B₃BiHf₈O₂₀ (#61) by ML-r²SCAN+U → hole mass 7.7 m_e
Ag₄VNbNa₂Se₈ (#11) by ML-r²SCAN+rVV10 → hole mass 0.87 m_e
BaZn3Al2 (P6/mmm), (10-10) surface by ML-BEEF-vdW, on RPBE's structures → adsorption energy of H by BEEF-vdW -0.15 eV
SnMgLi₂Se₄ (#111), at 300 K by ML-r²SCAN+rVV10 → isotopically pure lattice thermal conductivity 7.6 W/(m K)
(101̄1) Co₃VHf₂ surface (#166) by ML-r²SCAN → work function 3.47 eV
a-Sc₀.₈Zn₀.₂O₁.₄–GaN interface by ML-r²SCAN with hybrid band edges (remark: a learned potential made the glass; this method failed a lab check) → electron barrier 1.46 eV
FeMg₂PN₄ (#31), Fe self-interstitial by ML-r²SCAN with HSE06 band edges (remark: further charges may be stable) → transition level above valence band (+1/0) 2.57 eV
Cu₂InY₄Si₂ (#12) by ML-r²SCAN+rVV10 → energy of formation -0.61 eV per atom